| formula | symmetry | case | functional | defect formation energy [eV] |
|---|---|---|---|---|
| Sr7Mg7Ir6Ru6O42 | C2 | neutral O vacancy, O-rich | ML-DFT (PBEsol) | 1.58 |
| NiPd | P4/mmm | neutral Ni vacancy, Ni-rich | ML-r2SCAN meta-GGA | 0.99 |
| Cu2Ca5O9 | P4/mmm | neutral Cu vacancy, Cu-rich | ML-r2SCAN meta-GGA | 3.35 |
| Mg₂PbO₄ | Pnma, orthorhombic | neutral V_Mg, Mg-rich | ML-r2SCAN meta-GGA | 8.57 |